1. ordered In₀.₅Al₀.₅Sb (P-4m2), Ni-on-Al substitution (Ni_Al): ML-DD-RSH-CAM (remark: further charges may be stable) (0/+) charge transition level above the VBM 0.01 eV
2. Ge1 Hg1 S4 Zn2 (I-42m), antisite Hg on the Zn sublattice (Hg_Zn): ML-DFT-HSE06 (remark: further charges may be stable) (0/+) charge transition level above the VBM 0.02 eV
3. disodium oxide (Na₂O) (Pn-3m), Mg-on-Na substitution (Mg_Na): ML-r²SCAN with HSE06 band edges (remark: further charges may be stable) (0/+) charge transition level above the VBM 2.99 eV
4. CuGaON (Pca21), N vacancy: ML-r²SCAN with HSE06 band edges (remark: further charges may be stable) (0/+) charge transition level above the VBM 1.40 eV
5. Zn4SSe3 (P-43m), S on Zn's site: ML-DFT-HSE06 (remark: further charges may be stable) (0/+) charge transition level above the VBM 0.45 eV
6. silicon carbide (SiC) (P6₃mc), N-on-C substitution (N_C): ML-DFT-HSE06 (remark: further charges may be stable) (0/+) charge transition level above the VBM 2.94 eV
7. Bi2O3 (Pccn), V on Bi's site: ML-DFT-HSE06 (remark: further charges may be stable) (0/+) charge transition level above the VBM 2.23 eV
8. Ca1 O6 Zn5 (C2/m), Zn interstitial (Znᵢ): ML-r²SCAN with HSE06 band edges (remark: further charges may be stable) (0/+) charge transition level above the VBM 3.09 eV
9. ordered In₀.₅Al₀.₅N (Pna2₁), Ti-on-Al substitution (Ti_Al): ML-DD-RSH-CAM (remark: further charges may be stable) (0/+) charge transition level above the VBM 3.04 eV
10. CaAl2Te4 (P4/nbm), La on Ca's site: ML-DFT-HSE06 (remark: further charges may be stable) (0/+) charge transition level above the VBM 2.00 eV
11. mercuric sulfide (HgS) (F-43m), La-on-Hg substitution (La_Hg): ML-r²SCAN+rVV10 with HSE06 band edges (remark: further charges may be stable) (0/+) charge transition level above the VBM 0.35 eV
12. Li1 Mn1 P1 (Pnma), Co-on-Li substitution (Co_Li): ML-DFT-HSE06 (remark: further charges may be stable) (0/+) charge transition level above the VBM 0.65 eV
13. As3 Ga1 Sr3 (Cmce), Tb-on-Sr substitution (Tb_Sr): ML-DFT-HSE06 (remark: further charges may be stable; 4f levels left out) (0/+) charge transition level above the VBM 1.25 eV
14. Ag1 As1 O5 Sn1 (C2/c), Sr-on-Ag substitution (Sr_Ag): ML-DFT-HSE06 (remark: further charges may be stable) (0/+) charge transition level above the VBM 2.31 eV
15. LiFeAsO4 (Pnma), Cl on O's site: ML-r²SCAN with HSE06 band edges (remark: further charges may be stable) (0/+) charge transition level above the VBM 1.51 eV
16. Ga2 Ru1 (Fddd), Sn-on-Ga substitution (Sn_Ga): ML-DFT-HSE06 (remark: further charges may be stable) (0/+) charge transition level above the VBM 0.56 eV
17. Ba4Ca8Te9S3 (I4/mmm), Te on Ba's site: ML-r²SCAN+rVV10 with HSE06 band edges (remark: further charges may be stable) (0/+) charge transition level above the VBM 0.35 eV
18. Mo3 S20 Se2 (P1), antisite S on the Se sublattice (S_Se): ML-r²SCAN with HSE06 band edges (remark: further charges may be stable) (0/+) charge transition level above the VBM 0.14 eV
19. As6 Ca5 Si2 (Pbam), antisite As on the Si sublattice (As_Si): ML-DFT-HSE06 (remark: further charges may be stable) (0/+) charge transition level above the VBM 0.31 eV
20. barium metasilicate (BaSiO₃) (P-1), F-on-O substitution (F_O): ML-r²SCAN with HSE06 band edges (remark: further charges may be stable) (0/+) charge transition level above the VBM 4.86 eV
21. Cd3 S2 Te1 (Cc), antisite S on the Cd sublattice (S_Cd): ML-r²SCAN with HSE06 band edges (remark: further charges may be stable) (0/+) charge transition level above the VBM 0.42 eV
22. Dy2 O1 Se2 (P2₁/c), F-on-Se substitution (F_Se): ML-r²SCAN with HSE06 band edges (remark: further charges may be stable; 4f levels left out) (0/+) charge transition level above the VBM 2.92 eV
23. Mg1 O5 Si2 (Cmcm), O vacancy defect (Vac_O): ML-DD-RSH-CAM (remark: further charges may be stable) (0/+) charge transition level above the VBM 5.47 eV
24. Ca2SiO4 (I4/mmm), N on O's site: ML-r²SCAN with HSE06 band edges (remark: further charges may be stable) (0/+) charge transition level above the VBM 1.19 eV
25. Ag2ZnSiSe4 (Pmn21), Al on Zn's site: ML-DFT-HSE06 (remark: further charges may be stable) (0/+) charge transition level above the VBM 1.64 eV
26. ordered K₀.₅Na₀.₅OH (P2₁/m), O interstitial (Oᵢ): ML-DFT-HSE06 (remark: further charges may be stable) (0/+) charge transition level above the VBM 0.85 eV
27. Li6Mg6GaAlP8 (F-43m), Co on Mg's site: ML-r²SCAN with HSE06 band edges (remark: further charges may be stable) (0/+) charge transition level above the VBM 0.35 eV
28. Al1 B2 N1 P2 (P3m1), Nb-on-Al substitution (Nb_Al): ML-DFT-HSE06 (remark: further charges may be stable) (0/+) charge transition level above the VBM 0.75 eV
29. Cr2 Hf1 O8 (Cmcm), antisite Cr on the Hf sublattice (Cr_Hf): ML-DFT-HSE06 (remark: further charges may be stable) (0/+) charge transition level above the VBM 0.96 eV
30. Li5 O5 Ta1 (C2/m), Zn-on-Li substitution (Zn_Li): ML-r²SCAN with HSE06 band edges (remark: further charges may be stable) (0/+) charge transition level above the VBM 4.59 eV
31. Ba1 Hg1 S2 (I4/mcm), Cl-on-S substitution (Cl_S): ML-DFT-HSE06 (remark: further charges may be stable) (0/+) charge transition level above the VBM 1.99 eV
32. As2 K2 Pd1 S5 (Cmcm), As vacancy defect (Vac_As): ML-r²SCAN with HSE06 band edges (remark: further charges may be stable) (0/+) charge transition level above the VBM 0.80 eV